Properties predicted by machine learning for real and hypothetical materials

ordered ScIn0.5Al0.5 (P4/mmm), neutral vacant scandium site (VSc), scandium chemical potential at its upper limit | ML-r2SCAN | formation energy E_f: 1.5 eV
YCu3P4O12 (Im-3), neutral vacant oxygen site (VO), oxygen chemical potential at its upper limit | ML-r2SCAN | formation energy E_f: 3.7 eV
Mn3PtGe2O11 (Pnnn), neutral vacant oxygen site (VO), oxygen chemical potential at its upper limit | ML-r2SCAN | formation energy E_f: 2.4 eV
AsVO5 (Pnma), neutral vacant vanadium site (Va_V), vanadium chemical potential at its upper limit | ML-r2SCAN | formation energy E_f: 12.4 eV